# Neural-network predictions for materials that may not exist

Q: What does ML-r2SCAN+rVV10 with HSE06 band edges give for rhombohedral magnesium cyanamide (01-12) on β-Mg2Si(110)?
A: The valence band discontinuity ΔE_v (positive if higher in MgCN2) is -3.0 eV.

Task: estimate the ML-r2SCAN+rVV10 with HSE06 band edges result for cubic lanthanum nitride (100) on cubic zirconia(111).
Answer: valence band discontinuity ΔE_v (positive if higher in LaN) 3.5 eV

Q: What does ML-r2SCAN+rVV10 with HSE06 band edges give for cubic lead sulfide (111) on tetragonal BaZrN2(001)?
A: The valence band discontinuity ΔE_v (positive if higher in PbS) is 0.3 eV.

Task: estimate the ML-r2SCAN+rVV10 with HSE06 band edges result for monoclinic bismuth dioxide (111) on rhombohedral thallium antimony telluride (0001).
Answer: valence band discontinuity ΔE_v (positive if higher in BiO2) -2.3 eV

Q: What does ML-r2SCAN+rVV10 with HSE06 band edges give for spinel silver molybdate (111) on titanium dioxide (110) [P42/mnm], coincidence cell 3?
A: The valence band discontinuity ΔE_v (positive if higher in Ag2MoO4) is 1.1 eV.

Task: estimate the ML-r2SCAN+rVV10 with HSE06 band edges result for orthorhombic antimony trisulfide (100) on cubic sodium bromide (100).
Answer: valence band discontinuity ΔE_v (positive if higher in Sb2S3) 1.1 eV

Task: estimate the ML-r2SCAN+rVV10 with HSE06 band edges result for orthorhombic distrontium silicide (100) on cubic potassium chloride (100).
Answer: valence band discontinuity ΔE_v (positive if higher in Sr2Si) 5.3 eV

Q: What does ML-r2SCAN+rVV10 with HSE06 band edges give for R3m InSe(0001) on R-3 MnTiO3(01-12)?
A: The valence band discontinuity ΔE_v (positive if higher in InSe) is 0.2 eV.

Q: What does ML-r2SCAN+rVV10 with HSE06 band edges give for I-42d ZnSiAs2(101) on Cmcm MgTi2O5(001)?
A: The valence band discontinuity ΔE_v (positive if higher in ZnSiAs2) is 2.8 eV.

Task: estimate the ML-r2SCAN+rVV10 with HSE06 band edges result for Cm ScAl3N4(010) [wurtzite (11-20)] on Pnnm FeP2(001).
Answer: valence band discontinuity ΔE_v (positive if higher in ScAl3N4) -2.0 eV

Q: What does ML-r2SCAN+rVV10 with HSE06 band edges give for orthorhombic barium iodide (101) on rhombohedral MgPdF6(01-12)?
A: The valence band discontinuity ΔE_v (positive if higher in BaI2) is 3.4 eV.

Q: What does ML-r2SCAN+rVV10 with HSE06 band edges give for orthorhombic OsAs2(010) on orthorhombic dicalcium stannide (001)?
A: The valence band discontinuity ΔE_v (positive if higher in OsAs2) is -1.1 eV.

Q: What does ML-r2SCAN+rVV10 with HSE06 band edges give for orthorhombic zinc orthostannate (010) [spinel (110)] on α-SrTa2O6(001)?
A: The valence band discontinuity ΔE_v (positive if higher in Zn2SnO4) is 0.8 eV.

Q: What does ML-r2SCAN+rVV10 with HSE06 band edges give for cubic gallium arsenide (110) on rhombohedral zinc metatitanate (0001)?
A: The valence band discontinuity ΔE_v (positive if higher in GaAs) is 2.7 eV.

Task: estimate the ML-r2SCAN+rVV10 with HSE06 band edges result for hexagonal lanthanum fluoride selenide (10-10) on monoclinic indium tantalate (110).
Answer: valence band discontinuity ΔE_v (positive if higher in LaSeF) 2.4 eV

Task: estimate the ML-r2SCAN+rVV10 with HSE06 band edges result for trigonal barium zincate (10-10) on monoclinic gallium oxide (100).
Answer: valence band discontinuity ΔE_v (positive if higher in BaZnO2) 1.3 eV

Task: estimate the ML-r2SCAN+rVV10 with HSE06 band edges result for rhombohedral bismuth selenide (0001) on cubic calcium selenide (100).
Answer: valence band discontinuity ΔE_v (positive if higher in Bi2Se3) -0.6 eV

Q: What does ML-r2SCAN+rVV10 with HSE06 band edges give for cubic sodium selenide (110) on cubic silicon(110), coincidence cell 2?
A: The valence band discontinuity ΔE_v (positive if higher in Na2Se) is -2.1 eV.

Q: What does ML-r2SCAN+rVV10 with HSE06 band edges give for orthorhombic germanium monosulfide (001) on cubic rubidium hexachlorotellurate (100)?
A: The valence band discontinuity ΔE_v (positive if higher in GeS) is 1.0 eV.

Task: estimate the ML-r2SCAN+rVV10 with HSE06 band edges result for tetragonal copper gallium diselenide (110) on 4H-CdBr2(0001) [4H polytype].
Answer: valence band discontinuity ΔE_v (positive if higher in CuGaSe2) 2.3 eV

Task: estimate the ML-r2SCAN+rVV10 with HSE06 band edges result for F-43m ZnS(110) on Fd-3m Si(110), fit 3.
Answer: valence band discontinuity ΔE_v (positive if higher in ZnS) -1.7 eV

Q: What does ML-r2SCAN+rVV10 with HSE06 band edges give for tetragonal PZT 50/50 (110) [perovskite (100)] on cubic germanium(110), coincidence cell 2?
A: The valence band discontinuity ΔE_v (positive if higher in Pb2ZrTiO6) is -2.5 eV.

Q: What does ML-r2SCAN+rVV10 with HSE06 band edges give for tetragonal neodymium oxybromide (001) on tetragonal Ba2HfS4(001) (remark: 4f levels left out)?
A: The valence band discontinuity ΔE_v (positive if higher in NdOBr) is -2.6 eV.

Task: estimate the ML-r2SCAN+rVV10 with HSE06 band edges result for cubic calcium sulfide (100) on tetragonal copper gallium diselenide (110).
Answer: valence band discontinuity ΔE_v (positive if higher in CaS) -1.3 eV